VWRhPt (F-43m) by ML-r2SCAN → ħω_p 5.61 eV
MnNi4La2P3 (P-4m2) by ML-r2SCAN → ħω_p 2.19 eV
Co2Mg3 (Fdd2) by ML-r2SCAN → ħω_p 3.31 eV
Al10CuPtTi3 (P4/mmm) by ML-r2SCAN → ħω_p 3.72 eV
NiRhSi4 (R-3m) by ML-r2SCAN → ħω_p 5.55 eV
Ge4PtCu4 (I4/mmm) by ML-r2SCAN → ħω_p 5.85 eV
MnPdCu4 (C2/m) by ML-r2SCAN → ħω_p 5.57 eV
In3Sr12O4 (Im-3) by ML-r²SCAN+rVV10 → ħω_p 1.67 eV
ScTi2Al3 (Cmmm) by ML-r2SCAN → ħω_p 3.53 eV
BiSr3Zn4 (P-3m1) by ML-r2SCAN → ħω_p 3.05 eV
AgIrSc4 (P4/mmm) by ML-r2SCAN → ħω_p 2.92 eV
La2NiAu2 (C2/m) by ML-r2SCAN → ħω_p 2.97 eV
Co5Ga6Y (P3m1) by ML-r2SCAN → ħω_p 2.52 eV
SnRh4TiZr2 (P4/mmm) by ML-r2SCAN → ħω_p 3.89 eV
Pt3Ru4IrAl3La (I4mm) by ML-r2SCAN → ħω_p 3.51 eV
InZnBa6 (I4/mmm) by ML-r2SCAN → ħω_p 2.07 eV
WFe2P12 (Pbcn) by ML-r2SCAN → ħω_p 0.75 eV
Ag2RhZr (I4/mmm) by ML-r2SCAN → ħω_p 4.26 eV
PtIrCrAl (Pmmm) by ML-r2SCAN → ħω_p 3.30 eV
Sr4Ga (I4/m) by ML-r2SCAN → ħω_p 2.17 eV
Mg2FeAu3Al4 (P-4m2) by ML-r2SCAN → ħω_p 3.68 eV
InMg2Lu (Cmcm) by ML-r2SCAN → ħω_p 3.80 eV
CoSc5 (Cmcm) by ML-r2SCAN → ħω_p 1.73 eV
In6YAu5 (Immm) by ML-r2SCAN → ħω_p 5.52 eV
Sn2ScMgGe5S10 (P2/m) by ML-r2SCAN → ħω_p 2.04 eV
BiAu7Cr (P4mm) by ML-r2SCAN → ħω_p 4.57 eV
Sn3InAu3 (R-3) by ML-r2SCAN → ħω_p 4.91 eV
Mn2HfSi2 (I4/mmm) by ML-r2SCAN → ħω_p 3.99 eV
Sr6IrCa2 (P21/c) by ML-r2SCAN → ħω_p 1.85 eV
SnPd8 (I4/mmm) by ML-r2SCAN → ħω_p 5.30 eV
MnSc4Ge8 (Pmm2) by ML-r2SCAN → ħω_p 3.31 eV
La2Ge5 (Cmmm) by ML-r2SCAN → ħω_p 3.95 eV